Machine-learning estimates, not calculations

[estimated DFT-r2SCAN] Mo, migration of the In_Mo–Vac_Mo pair: migration barrier = 1.7 eV
[ML-DFT-HSE06] ceria (CeO₂), pair made of manganese in an interstitial position and vanadium in an interstitial position (remark: shallow levels aren't counted): transition level above valence band (+8/+7) = 0.79 eV
[ML-estimated DFT-HSE06] BN [F-43m], Sn on B's site next to Zn on B's site: binding energy (positive if they attract) (Sn_B(+1) + Zn_B(0) → Sn_B–Zn_B(+1)) = 0.17 eV
[surrogate DFT-r2SCAN] Al₂O₃ [R3̄c], Siᵢ diffusion, corundum, doubly positive: migration barrier = 2.57 eV
[ML-predicted DFT-HSE06] HfO2 [Pca21], Sc on Hf's site next to Sn on Hf's site: binding energy (positive if they attract) (Sc_Hf(+1) + Sn_Hf(0) → Sc_Hf–Sn_Hf(+1)) = 0.12 eV
[ML-DFT-HSE06] quartz (SiO₂) [P3₂21], pair made of an arsenic-for-silicon substitution and a scandium-for-silicon substitution: binding energy (positive if they attract) (between neutral defects) = 4.47 eV
[ML-predicted DFT-HSE06] argutite (GeO₂), pair made of a silicon-for-oxygen substitution and cobalt in an interstitial position (remark: shallow levels aren't counted): transition level above valence band (+1/0) = 2.99 eV
[ML-DFT-HSE06] diamond (C), pair made of substitutional sulfur and sodium in an interstitial position: binding energy (positive if they attract) (between neutral defects) = 2.63 eV
[ML-estimated DFT-HSE06] beta-Ga₂O₃, pair made of an arsenic-for-gallium substitution and a beryllium-for-gallium substitution: binding energy (positive if they attract) (As_Ga(0) + Be_Ga(-1) → As_Ga–Be_Ga(-1)) = 0.14 eV
[ML-DFT-HSE06] AlN, pair made of an arsenic-for-aluminum substitution and an yttrium-for-aluminum substitution: binding energy (positive if they attract) (Fermi level at the conduction band's bottom) = 0.62 eV
[estimated DFT-HSE06] rutile TiO2 [P42/mnm], Ca on Ti's site next to P on O's site (remark: shallow levels aren't counted): transition level above valence band (+3/-1) = 2.26 eV
[estimated DFT-HSE06] InP, pair made of a beryllium-for-indium substitution and a lutetium-for-indium substitution: binding energy (positive if they attract) (between neutral defects) = 0.07 eV
[surrogate DFT-HSE06] Si₂N₂O [Cmc2₁], Cuᵢ diffusion, orthorhombic, doubly positive: migration barrier = 0.5 eV
[ML-predicted DFT-HSE06] cubic BAs, pair made of a beryllium-for-boron substitution and a chlorine-for-arsenic substitution (remark: shallow levels aren't counted): transition level above valence band (0/-1) = 1.64 eV
[ML-DFT-HSE06] 2H-MoS₂ [P6₃/mmc], pair made of a niobium-for-molybdenum substitution and chlorine in an interstitial position: binding energy (positive if they attract) (Fermi level at the valence band's top) = 0.78 eV
[surrogate DFT-HSE06] 4H-SiC, pair made of a nitrogen-for-carbon substitution and copper in an interstitial position: binding energy (positive if they attract) (N_C(+1) + Cu_i(+1) → N_C–Cu_i(+2)) = -0.45 eV